Estimates for ideal, clean interfaces

1. P6/mmm ZrB2(0001) on Pm-3m LaZn(110): ML-r²SCAN+rVV10 work of separation W_sep 3.89 J/m^2